These calculated values have been blurred a little, so none is exact

According to approximate HSE06, the complex formed by a C-for-O substitution and a Hf-for-Si substitution in alpha-quartz silicon dioxide [P3_221] (remark: C_O–Hf_Si(-2) has rearranged away from the named sites) has a complex binding energy (isolated defects minus complex) for C_O (q = -2) + Hf_Si (q = 0) -> (C_O-Hf_Si) (q = -2) of 1.84 eV.
According to approximate HSE06, the complex formed by a Mg-for-Ga substitution and a Zn-for-Ga substitution in zinc-blende gallium(III) phosphide has a complex binding energy (isolated defects minus complex) for Mg_Ga (q = -1) + Zn_Ga (q = -1) + h⁺ -> (Mg_Ga-Zn_Ga) (q = -1) of 0.25 eV.